Estimated by a model fitted to DFT

Compound & Method & Remark & Ideal work of separation [J/m^2] \\
\hline
fluorite CaF$_2$(111) on top of tetragonal Sr$_2$ZnN$_2$(001) & estimated r2SCAN+rVV10 & - & 0.43 \\
1T-PdTe$_2$(0001) on top of trigonal Ni$_2$In$_3$(10$\bar{1}$0) & estimated r2SCAN+rVV10 & - & 1.44 \\
C15 MgCu$_2$(100) on top of fcc Co(110) & estimated r2SCAN+rVV10 & - & 3.21 \\
Sb(0001) on TiB(101) (FeB structure) & estimated r2SCAN+rVV10 & this method has passed no lab check, and failed one on pairs that react & 1.46 \\
I41/a CaWO4(101) on R-3m B6P(01-12) & estimated r2SCAN+rVV10 & - & 1.05 \\
NiAl(110) on Y2Si2O7(110) (thortveitite structure) & estimated r2SCAN+rVV10 & this method failed a lab check: a work of adhesion's change between two substrates & 0.98 \\
V(110)/CaSnO$_3$(001) interface & estimated r2SCAN+rVV10 & this method failed a lab check: a work of adhesion's change between two substrates & 4.47 \\
Pt(001)/V-terminated V$_3$Si(001) interface & estimated r2SCAN+rVV10 & this method has passed no lab check, and failed one on pairs that react & 5.93 \\
cubic LuRh$_2$(100) on top of CsCl-type SmRh(100) & estimated r2SCAN+rVV10 & - & 4.12 \\
α-MoB(001) on top of monoclinic Ni$_3$Sn$_4$(001) & estimated r2SCAN+rVV10 & - & 2.75 \\
tetragonal NbP(001) on top of cubic LaNi$_2$(100) & estimated r2SCAN+rVV10 & - & 3.35 \\
Fm-3m Pb(111) on Pmmm KAuO2(010) & estimated r2SCAN+rVV10 & this method failed a lab check: work of separation & 0.21 \\
Pnma MgB4(100) on F-43m InP(111)B & estimated r2SCAN+rVV10 & - & 1.26 \\
Fm-3m Ca(110) on I4/mmm TiAl3(001) & estimated r2SCAN+rVV10 & - & 1.69 \\
tetragonal WSi$_2$(001) on top of β-Mn-type Mo$_3$Al$_2$C(100) & estimated r2SCAN+rVV10 & - & 4.03 \\
hexagonal Zr$_5$Ge$_3$(10$\bar{1}$0) on top of tetragonal BiOBr(001) & estimated r2SCAN+rVV10 & this method failed a lab check: work of separation & 1.2 \\
rhombohedral MgCN$_2$(01$\bar{1}$2) on top of rhombohedral Fe$_2$O$_3$(10$\bar{1}$1) & estimated r2SCAN+rVV10 & - & 0.78 \\
Ag(001)/TiAl-terminated Ti$_3$AlC(111) interface & estimated r2SCAN+rVV10 & this method has passed no lab check, and failed one on pairs that react & 2.83 \\
CsCl-type SmRh(100) on top of orthorhombic W$_2$C(111) & estimated r2SCAN+rVV10 & - & 4.62 \\
Ni(111)/VN(001) interface & estimated r2SCAN+rVV10 & this method has passed no lab check, and failed one on pairs that react & 2.84 \\
orthorhombic BaAg$_2$(011) on top of tetragonal AgGaSe$_2$(101) & estimated r2SCAN+rVV10 & this method failed a lab check: work of separation & 1.11 \\
Pnma CoB(110) on I-4 Zr3Te(110) & estimated r2SCAN+rVV10 & - & 5.22 \\
tetragonal TaO$_2$(110) on top of L12 HfIr$_3$(111) & estimated r2SCAN+rVV10 & - & 2.38 \\
cubic Ir(110) on top of L12 NbRh$_3$(110) & estimated r2SCAN+rVV10 & - & 7.12 \\
cubic LaPt$_2$(110) on top of rhombohedral RbSmSe$_2$(10$\bar{1}$4) & estimated r2SCAN+rVV10 & this method failed a lab check: work of separation & 1.11 \\
Sb(0001) on NbC(001) (rock salt structure) & estimated r2SCAN+rVV10 & this method has passed no lab check, and failed one on pairs that react & 0.71 \\
cubic YIr$_2$(100) on top of CsCl-type HoHg(100) & estimated r2SCAN+rVV10 & - & 3.91 \\
P-3m1 Nd2O3(0001) on Pnma YF3(101) & estimated r2SCAN+rVV10 & - & 1.11 \\
hexagonal WB$_2$(0001) on top of tetragonal HfH$_2$(101) & estimated r2SCAN+rVV10 & - & 3.86 \\
Pnma CaSnO3(001) on Ia-3 La2O3(110) & estimated r2SCAN+rVV10 & - & 1.53 \\
orthorhombic Ni$_3$B(011) on top of cubic Ba$_3$SnO(100) & estimated r2SCAN+rVV10 & - & 2.32 \\
α-Pt$_2$Si(100) on top of stannite Ag$_2$ZnSnS$_4$(001) & estimated r2SCAN+rVV10 & this method failed a lab check: work of separation & 1.16 \\